Estimates, from a fitted model

# ML-estimated polycrystalline bulk modulus [GPa]; ML-estimated volume per atom [Å³]; ML-estimated Debye temperature [kelvins]; ML-estimated thermal conductivity λ [W/m·K]
Ag3O4Sb 92 14.04 213 1.6
SrCeAlO4 140 13.03 498 3.0
AsO0.5S0.5 14.4 21.3 193 1.9
Y0.8Er0.2Fe2 102 16.56 332 10
CrMnO2 142 10.89 481 6.5
Na3V3Mo2F30 17.4 14.04 262 1.2
ScF2 87 12.57 476 7.9
Fe1.05Te0.94Pt0.06 39.7 20.6 203 2.0